# Approximate values from a learned model for possibly hypothetical materials

We ran ML-r2SCAN on a single Sn ↔ Ni site swap in nickel tin germanide (Ni16Sn7Ge) (#2) (charge: 0) and found that its formation energy of a close antisite pair is 1.72 eV.
When a single Ga ↔ In site swap in Y2InGa2 intermetallic (#127) (charge: 0) is calculated with ML-r2SCAN, the formation energy of a close antisite pair is 0.41 eV.